# Predictions of a model fitted to DFT for known or invented materials (not first-principles results)

According to ML-r2SCAN+U, Sr3NiTlO6 (C2/c) has an elastic constant C33 of 208 GPa.

At the ML-r2SCAN meta-GGA level, TiZr3Ni4 (I4/mmm) shows an elastic constant C33 of 198 GPa.

At the ML-r2SCAN meta-GGA level, Sm9Mg3C2 (P-3m1) shows an elastic constant C33 of 90 GPa.

According to ML-r2SCAN meta-GGA, Sc3RhPd2Al3 (P-62m) has an elastic constant C33 of 131 GPa.

According to ML-r2SCAN meta-GGA, Hg5RuMg2 (I4/mmm) has an elastic constant C33 of 88 GPa.

At the ML-r2SCAN meta-GGA level, Sr2CdZrS5 (Cmc21) shows an elastic constant C33 of 54 GPa.

According to ML-r2SCAN meta-GGA, LaMgNi2Zn2 (P-3m1) has an elastic constant C33 of 117 GPa.

According to ML-r2SCAN meta-GGA, CuMn2As (P4/nmm) has an elastic constant C33 of 127 GPa.

At the ML-r2SCAN meta-GGA level, YNi2Cu3 (Imm2) shows an elastic constant C33 of 228 GPa.

At the ML-r2SCAN meta-GGA level, CaLi2MgF8 (P-1) shows an elastic constant C33 of 94 GPa.

According to ML-r2SCAN meta-GGA, SiAl2 (Pnma) has an elastic constant C33 of 146 GPa.

According to ML-r2SCAN meta-GGA, Nb2VFe2Pd4W3 (P3m1) has an elastic constant C33 of 363 GPa.

At the ML-r2SCAN meta-GGA level, Sr8In2Ga (C2) shows an elastic constant C33 of 35 GPa.

According to ML-r2SCAN meta-GGA, Rh5Pt (Cmme) has an elastic constant C33 of 466 GPa.

According to ML-r2SCAN meta-GGA, MgZn2Pt9Se6 (Imm2) has an elastic constant C33 of 187 GPa.

At the ML-r2SCAN meta-GGA level, Cr4Ag3Ge4PS16 (P4/mmm) shows an elastic constant C33 of 70 GPa.

At the ML-r2SCAN meta-GGA level, Au3LuO6 (P2_1/c) shows an elastic constant C33 of 176 GPa.

According to ML-r2SCAN meta-GGA, Na2S2O7 (Pnma) has an elastic constant C33 of 51 GPa.

According to ML-r2SCAN meta-GGA, Zr5Pb3S (P6_3/mcm) has an elastic constant C33 of 197 GPa.

At the ML-r2SCAN+rVV10 level, C12H10Cl2N4Hg (C2/c) shows an elastic constant C33 of 22 GPa.

At the ML-r2SCAN meta-GGA level, Zr2Y2BiSb (I4mm) shows an elastic constant C33 of 141 GPa.

According to ML-r2SCAN meta-GGA, Mg7Bi2 (P-3m1) has an elastic constant C33 of 60 GPa.

According to ML-r2SCAN+U, SiWO4 (P-1) has an elastic constant C33 of 275 GPa.

According to ML-r2SCAN meta-GGA, ordered Hf0.25Zr0.75Pd2 (R3m) has an elastic constant C33 of 271 GPa.